ML estimates for known or invented materials (not first-principles results):

Crystal, Space group, System, Functional, Remark, Result
Sr4ScV3O12, "I4/mmm, no. 139", -, ML-r2SCAN+U, -, predicted energy gap 0.37 eV
SrY2Te4, "I-42d, no. 122", -, ML-r2SCAN+rVV10, -, predicted energy gap 1.50 eV
Sc3FeCu4, "C2, no. 5", -, ML-r2SCAN, -, plasma frequency 2.75 eV
RuSi26C27, "F-43m, no. 216", -, ML-r2SCAN, -, predicted energy gap 0.66 eV
BaMnGaO4, "C2/c, no. 15", -, ML-r2SCAN+U, without LO-TO splitting, highest optical phonon frequency at Γ 736 1/cm
β-Ga2O3/β-(Al0.75In0.25)2O3 heterojunction (substrate: β-AlGaO3(010)), -, -, an ML model of a dielectric-dependent hybrid+SOC, this method failed a lab check, valence band offset of β-Ga2O3 with respect to β-Al1.5In0.5O3 0.21 eV
amorphous Si71Na29 oxide, -, -, ML-r2SCAN with HSE06's shift, a learned potential made the glass; this method failed a lab check, predicted optical gap E_opt from Tauc extrapolation 6.11 eV
Hf6TaIr5, "Immm, no. 71", -, ML-r2SCAN, -, shear modulus 81 GPa
TlUBr6, "Cc, no. 9", -, ML-r2SCAN+rVV10, -, E_f -1.31 eV atom⁻¹
Rh2Sn, "Pbcm, no. 57", "V_Rh (q = 0) center, Rh-rich", ML-r2SCAN, -, ΔEf 0.62 eV
Hf4Ta4CN3, P4mm, -, ML-PBEsol+SOC, -, resistivity ρ at 300 K 22.9 μΩ cm
La7Y4GaTe16, P2/c, -, ML-r2SCAN+rVV10, -, shear modulus 19.7 GPa
Ti2CCl2/1L-GaSe, -, -, ML-r2SCAN+rVV10, -, unrelaxed work of adhesion 0.23 J m-2
MgSnAs2, "I-42d, no. 122", "Bi_Sn center, growth conditions most conducive to defect formation", ML-r2SCAN+rVV10 with HSE06 band edges, further charges may be stable, formation energy with the Fermi level at midgap 1.22 eV
KTl7U2O10, "P1, no. 1", "(11-1) face, from the bulk band edges", ML-HSE06, -, ionization potential 5.13 eV
RuRh4Pt5, P4/mmm, -, ML-r2SCAN, -, resistivity ρ at 300 K 13.1 μΩ cm